Crystal; Space group; Theory; Result
ordered K₂.₂₅Li₀.₇₅BO₃; P1; ML-r²SCAN; electronic contribution to the dielectric constant from r2SCAN 2.4
strontium orthotitanate; I4/mmm; ML-HSE; high-frequency dielectric constant 4.3
CaFe₃(CO₃)₄; R3; ML-HSE; high-frequency dielectric constant 3.0
Ni₂MnGeO₆; P6₃/mcm; ML-r2SCAN+U and HSE06; high-frequency dielectric constant 5.3
CdAlF₅; P2/c; ML-r²SCAN; high-frequency dielectric constant 2.2
Ca₃Fe₂O₄Cl₂; I4/mmm; ML-r2SCAN+U and HSE06; high-frequency dielectric constant 3.8
Ag₄HgGe₂S₇; Cc; ML-r²SCAN; electronic contribution to the dielectric constant from r2SCAN 7.2
ZnBeAlPN₄; P2₁/c; ML-HSE; high-frequency dielectric constant 4.3
NH₄BPO₄F; Cc; ML-r2SCAN and r2SCAN+rVV10; high-frequency dielectric constant 2.4
Li₄Ho₄AlBi₃Te₂O₂₀; C2/m; ML-HSE; high-frequency dielectric constant 4.1
Sr₃Pt₂Ge(BO₃)₆; P3m1; ML-r²SCAN; electronic contribution to the dielectric constant from r2SCAN 3.7
ScSbO₄; Cmmm; ML-r2SCANh; high-frequency dielectric constant 4.0
La₂AlNiO₆; P2₁/c; ML-r2SCAN+U and HSE06; high-frequency dielectric constant 5.3
KNbB₂O₆; Pmn2₁; ML-HSE; high-frequency dielectric constant 3.0
BeAlGeBN₄; P1̄; ML-r²SCAN; high-frequency dielectric constant 4.7
calcium ferrite; Cmc2₁; ML-r2SCAN+U and HSE06; high-frequency dielectric constant 4.4
Rb₃PaMn₂O₈; P2₁; ML-r2SCAN and HSE06; high-frequency dielectric constant 3.6
LiCe₂HfMnAgS₈; C2; ML-r2SCAN and PBEsol+U; high-frequency dielectric constant 12
ordered Ba₁.₅Sr₀.₅ZnMoO₆; R3m; ML-HSE; high-frequency dielectric constant 4.6
Ge(MoO₄)₂; C2/m; ML-PBEsol+U; high-frequency dielectric constant 4.4
Cs₂Th(AsO₄)₂; I4₁/amd; ML-HSE; high-frequency dielectric constant 2.9
Ca₂MgF₆; I4/mmm; ML-HSE; high-frequency dielectric constant 2.1
Rb2KInF6; Fm-3m; ML-HSE; high-frequency dielectric constant 2.0
CsTlCuVTe4; Cc; ML-HSE; high-frequency dielectric constant 8